Compound, Space group, Theory, Remark, Result
monoclinic Cd₂P₃I, No. 15, ML-r2SCAN meta-GGA, -, electronic part of the relative permittivity (εel) 9.1
glassy GaAsSe (atomic ratio Ga:As:Se = 46:13:41), -, ML-r²SCAN+D3, a learned potential made the glass, predicted bandgap energy with band tails omitted 1.89 eV
Ni3Cu2Ge2, R-3m, ML-r2SCAN meta-GGA, -, ħω_p 5.58 eV
monoclinic K₂Rh₂NpS₆, No. 12, ML-HSE06 hybrid DFT, -, static dielectric constant κ 10.6